Estimated by a model fitted to DFT

- monoclinic Ga2O3, extra O atom between lattice sites immediately neighbouring one I atom in place of a host O atom: ML-estimated HSE06 binding energy with the Fermi level at the host's own trapped hole's level -0.09 eV
- monoclinic HfO2, single Ta atom replacing Hf and an extra Li atom between lattice sites side by side: ML-predicted HSE06 (remark: shallow levels aren't counted) thermodynamic charge transition level (+1/0) from the valence band 4.78 eV
- HfZrO4 in Pc, V_Zr defect adjacent to substitutional N on the O site, an ordered alloy: ML-HSE06 (remark: shallow levels aren't counted) position of the -1/-3 level above the VBM 2.99 eV
- bixbyite In2O3, nearest-neighbor pair of a F atom at an interstitial site and C in place of one In atom: ML-estimated HSE06 binding energy (Fermi level at mid-gap) 1.1 eV
- zinc-blende ZnSe, substitutional magnesium on the zinc sublattice beside a F_Se substitution: ML-predicted HSE06 reaction energy gain for F_Se(-1) + Mg_Zn(0) → F_Se–Mg_Zn(-1) 0.57 eV
- 3C-GaP, Li at a Ga site paired with Zn in place of one Ga atom: ML-predicted HSE06 (remark: shallow levels aren't counted) transition level above valence band (-1/-2) 0.49 eV
- 2H-WSe2 in P63/mmc, zinc replacing a tungsten atom paired with a sodium atom at an interstitial site: ML-estimated HSE06 (remark: shallow levels aren't counted) transition level above valence band (-1/-2) 0.88 eV
- ZrO2, B interstitial with charge -1, tetragonal: estimated r2SCAN hopping barrier for long-range diffusion 1.6 eV
- zinc-blende ZnTe, +1 state of interstitial Al atoms: surrogate r2SCAN migration barrier 1.03 eV
- InGaZnO4 in P2/m, one I atom in place of a host O atom with the In vacancy as its nearest neighbour, an ordered alloy: ML-predicted HSE06 (remark: shallow levels aren't counted) transition level for 0/-2 relative to the VBM 1.91 eV
- α-quartz SiO2, I_O-Cu_i complex: surrogate HSE06 binding energy associated with I_O(+1) + Cu_i(-1) → I_O–Cu_i(0) 2.54 eV
- zinc-blende BAs, nearest-neighbor pair of a Mn_i interstitial and Cl substituting for As: estimated HSE06 reaction energy gain for Cl_As(+1) + Mn_i(+1) → Cl_As–Mn_i(+2) 0.03 eV
- zinc-blende AlAs in F-43m, Cl_As-V_Al pair: surrogate HSE06 (remark: shallow levels aren't counted) transition level below conduction band (+1/0) 1.57 eV
- zincite (ZnO), Mg on Zn's site next to Sb on Zn's site: ML-HSE06 complex binding energy with E_F at mid-gap -0.03 eV
- cubic BN, Be_B–V_B complex carrying total charge -4: surrogate r2SCAN energy barrier for diffusion (excluding formation) 3 eV
- α-Al2O3, Be_Al-Te_O pair: ML-estimated HSE06 pair binding energy at total charge +1 2.43 eV
- zinc-blende SiGe, Au atom occupying a Si site beside As in place of one Ge atom, an ordered alloy: estimated HSE06 energy released by the reaction As_Ge(+1) + Au_Si(-2) + e⁻ → As_Ge–Au_Si(-2) 1.16 eV
- cubic InP in F-43m, 1NN complex of the In vacancy with a single B atom replacing In: ML-estimated HSE06 charge-conserving binding energy for B_In(0) + v_In(-2) → B_In–v_In(-2) 0.15 eV
- diamond, complex of one Na atom in an interstitial position and Mg occupying one C site at nearest-neighbour separation: surrogate HSE06 binding energy evaluated at mid-gap 3.17 eV
- cuprite Cu2O, Sn on Cu's site next to interstitial K: ML-predicted HSE06 binding energy of the complex formed via Sn_Cu(0) + K_i(+1) → Sn_Cu–K_i(+1) 0.17 eV
- BeO in P63mc, F(O) diffusing via V(O) in the +1 charge state, wurtzite: estimated r2SCAN migration energy 4.7 eV
- anatase TiO2, one Nb atom in place of a host Ti atom next to substitutional Zn on the Ti site: estimated HSE06 binding energy of the +3 complex 0.03 eV
- Si-I, Co on Si's site next to Zn on Si's site: ML-HSE06 binding energy (positive if they attract) (Fermi level at the valence band's top) 1.18 eV
- bulk 2H-MoS2, Ni_i interstitial beside hafnium at a molybdenum site: estimated HSE06 binding energy (positive if they attract) (Hf_Mo(-2) + Ni_i(+1) → Hf_Mo–Ni_i(-1)) 1.11 eV